Rough figures, taken from calculations and perturbed at random

Crystal & Space group & System & Functional & Remark & Result \\
\hline
zinc-blende AlAs & F-43m & Be atom occupying an Al site next to substitutional Be on the Al sublattice & approximate HSE06 & - & binding energy (positive if they attract) (Be_Al(-1) + Be_Al(-1) + h⁺ → Be_Al–Be_Al(-1)) -0.11 eV \\
zinc-blende GaAs & F-43m & nearest-neighbour configuration of Si occupying one As site and one Zn atom in place of a host Ga atom & approximate HSE06 & - & binding energy (positive if they attract) (Si_As(-1) + Zn_Ga(-1) + h⁺ → Si_As–Zn_Ga(-1)) -0.19 eV \\
α-quartz SiO2 & - & substitutional Al on the Si site adjacent to As on the Si sublattice & approximate HSE06 & - & stabilization energy of the pair in Al_Si(-1) + As_Si(+1) → Al_Si–As_Si(0) 1.45 eV \\
monoclinic Ga2O3 & - & interstitial Li atom in the first coordination shell of substitutional Ca on the Ga site & approximate HSE06 & - & binding energy, neutral complex from neutral partners 3.93 eV \\
α-Al2O3 & R-3c & Ge_Al substitutional defect next to the O vacancy & approximate HSE06 & Ge_Al–v_O can rearrange into a lower defect & binding energy (positive if they attract) (Ge_Al(-2) + v_O(0) → Ge_Al–v_O(-2)) 2.22 eV \\
wurtzite GaN & P63mc & P_N-Be_i pair & approximate HSE06 & the host may rearrange around P_N–Be_i(0) & pair binding energy for a Fermi level at the conduction band's bottom -0.37 eV \\
zinc-blende CdTe & - & P on Te's site next to a vacancy of Cd & approximate HSE06 & the host may rearrange around P_Te–v_Cd(0); P_Te–v_Cd can rearrange into a lower defect & neutral-state association energy 0.71 eV \\
wurtzite ZnO & - & Mg_Zn-H_i complex & approximate HSE06 & - & binding energy of the neutral pair -0.18 eV \\
periclase (MgO) & - & Mg vacancy beside Sc substituting for Mg & approximate HSE06 & - & binding energy when E_F lies at the valence band's top 0.01 eV \\
tetragonal SrTiO3 & - & substitutional Al on the Ti site immediately neighbouring the Mg-on-Ti substitution & approximate HSE06 & sensitive to the host's soft mode; the perfect host can distort, which the reference lacks & energy gain upon Al_Ti(-1) + Mg_Ti(-2) → Al_Ti–Mg_Ti(-3) -0.49 eV \\
cubic BAs & - & vacancy on the As sublattice next to a single B vacancy & approximate HSE06 & v_As–v_B can rearrange into a lower defect; v_As(+1) can rearrange into a lower defect & energy released by the reaction v_As(+1) + v_B(-1) → v_As–v_B(0) 2.52 eV \\
anatase TiO2 & I41/amd & Al on Ti's site next to N on O's site & approximate HSE06 & - & energy gain upon Al_Ti(-1) + N_O(+5) → Al_Ti–N_O(+4) 1.31 eV \\
zinc-blende SiGe & - & complex of Ga replacing a Si atom and a Sb atom occupying a Si site, an ordered alloy & approximate HSE06 & - & binding energy (positive if they attract) (Fermi level at mid-gap) 0.19 eV \\
BN & F-43m & substitutional Si on the B site immediately neighbouring one Be atom in place of a host B atom & approximate HSE06 & - & pair binding energy at total charge 0 1.12 eV \\
wurtzite AlN & - & 1NN complex of the Mg-on-Al substitution with the Hf_Al substitutional defect & approximate HSE06 & - & pair binding energy (Hf_Al(+1) + Mg_Al(0) → Hf_Al–Mg_Al(+1)) 0.41 eV \\
3C-SiC & - & Al on Si's site next to B on Si's site & approximate HSE06 & - & charge-conserving binding energy for Al_Si(-1) + B_Si(-1) → Al_Si–B_Si(-2) -0.56 eV \\
monoclinic HfO2 & - & Lu replacing a Hf atom paired with substitutional Si on the Hf sublattice & approximate HSE06 & the host may rearrange around Lu_Hf–Si_Hf(+1) & energy lowering upon pairing, Lu_Hf(0) + Si_Hf(+1) → Lu_Hf–Si_Hf(+1) 0.64 eV \\
bixbyite Sc2O3 & - & substitutional Zr on the Sc site paired with Zr substituting for Sc at nearest-neighbour distance & approximate HSE06 & - & binding energy of the complex formed via Zr_Sc(-1) + Zr_Sc(-1) → Zr_Sc–Zr_Sc(-2) -0.25 eV \\
2H-MoS2 & P63/mmc & N_S-H_i complex & approximate HSE06 & - & neutral binding energy 3.71 eV \\
β-Si3N4 & - & nearest-neighbor pair of O at a N site and a Hf_Si substitution & approximate HSE06 & the host may rearrange around O_N(0) & binding energy (positive if they attract) (between neutral defects) 0.94 eV \\
Hf0.5Zr0.5O2 in hafnia's polar orthorhombic form, with Hf and Zr in alternate (001) planes & - & Ti on Hf's site next to interstitial H & approximate HSE06 & - & neutral complex dissociation energy 2.42 eV \\
bulk 2H-WSe2 & - & Re_W-H_i pair & approximate HSE06 & the donor level of Re_W is probably too deep & binding energy of the pair in charge state 0 0.63 eV \\
InGaZnO4 & P2/m & Mg_Zn-V_In pair, an ordered alloy & approximate HSE06 & the host may rearrange around Mg_Zn–v_In(0); Mg_Zn–v_In can rearrange into a lower defect; the host may rearrange around v_In(0) & binding energy (positive if they attract) (Fermi level at the valence band's top) -0.09 eV \\
zinc-blende InP & F-43m & nearest-neighbor pair of N in place of one P atom and Mg substituting for In & approximate HSE06 & - & Fermi-level-dependent binding energy at the conduction band's bottom 0.38 eV \\
hafnon, HfSiO4 & - & nearest-neighbour pair of F on the O sublattice and the V_O defect & approximate HSE06 & - & binding energy (positive if they attract) (F_O(+1) + v_O(+2) → F_O–v_O(+3)) 0.04 eV \\
C & Fd-3m & N on C's site next to O on C's site & approximate HSE06 & - & fixed-charge binding energy for N_C(0) + O_C(0) → N_C–O_C(0) 3.95 eV \\
zinc-blende GaSb & - & Be at a site normally held by Ga adjacent to the Ga vacancy & approximate HSE06 & - & binding energy (positive if they attract) (Be_Ga(-1) + v_Ga(-1) → Be_Ga–v_Ga(-2)) -0.34 eV \\
bixbyite In2O3 & Ia-3 & C_O-F_i complex & approximate HSE06 & C_O–F_i(+2) can rearrange into a lower defect; the host may rearrange around C_O(+4); F_i can rearrange into a lower defect & binding energy (attraction positive) for C_O(+4) + F_i(-1) + e⁻ → C_O–F_i(+2) 1.33 eV \\
alpha-SnO & P4/nmm & empty Sn lattice site adjacent to a single Sn vacancy & approximate HSE06 & v_Sn–v_Sn(-4) may not be converged & binding energy of the -4 complex -0.15 eV \\
zinc-blende GaP & - & nearest-neighbour pair of a vacancy left by a missing P atom and O on the P sublattice & approximate HSE06 & the host may rearrange around O_P–v_P(+2); O_P–v_P can rearrange into a lower defect; v_P can rearrange into a lower defect & binding energy (positive if they attract) (O_P(+1) + v_P(+1) → O_P–v_P(+2)) 0.07 eV \\
CuAu-I ordered InGaAs2 & P-4m2 & complex of Si substituting for Ga and Be at a site normally held by Ga at nearest-neighbour separation, an ordered alloy & approximate HSE06 & Be_Ga–Si_Ga(0) can rearrange into a lower defect & binding energy with pair and constituents neutral 0.54 eV \\
monoclinic ZrO2 & - & Al replacing a Zr atom paired with Mg at a Zr site & approximate HSE06 & the host may rearrange around Al_Zr–Mg_Zr(0) & binding energy (positive if they attract) (between neutral defects) 1.63 eV \\